# Surrogate-model predictions

ML-r²SCAN run on Rb2UV3Sb3S12 (space group Amm2) finished: formation energy with SOC = -1.05 eV per atom